Machine-learning estimates, not calculations

With ML-r2SCAN+rVV10, we obtain for a GaAs(110)/ZnWO4(110) stack a W_sep of 0.71 J/m2.

Calculations on a ZrRu(111)/NbSe2(0001) stack with ML-r2SCAN+rVV10 yield a W_sep of 2.53 J/m2.

Calculations on a SrSb2O6(11-20)/PbF2(111) stack with ML-r2SCAN+rVV10 yield a W_sep of 1.2 J/m2.

With ML-r2SCAN+rVV10, we obtain for a hexagonal La(0001)/ScPt(110) stack a W_sep of 2.11 J/m2.

With ML-r2SCAN+rVV10, we obtain for a Nb4O5(201)/ZrTe(11-20) stack a W_sep of 1.77 J/m2.

Calculations on an Y2BiO2(001)/ScSe(100) stack with ML-r2SCAN+rVV10 yield a W_sep of 1.36 J/m2.

Calculations on a Na(110)/Rh(100) stack with ML-r2SCAN+rVV10 yield a W_sep of 1.8 J/m2.

Calculations on a Pd3Sn(110)/rhombohedral CuAlO2(01-12) stack with ML-r2SCAN+rVV10 (remark: this method failed a lab check: work of separation) yield a W_sep of 1.33 J/m2.

Calculations on a Zr3AlN(001)/body-centered cubic W(111) stack with ML-r2SCAN+rVV10 yield a W_sep of 3.93 J/m2.

With ML-r2SCAN+rVV10, we obtain for P63/mmc Ti2InN(0001) on P63mc ZnO(11-20) (remark: this method failed a lab check: work of separation) a W_sep of 3.69 J/m2.

Calculations on a RbI(100)/Er2O2Se(01-11) stack with ML-r2SCAN+rVV10 yield a W_sep of 0.26 J/m2.

With ML-r2SCAN+rVV10, we obtain for a RhSi(110)/Cu(100) stack a W_sep of 2.89 J/m2.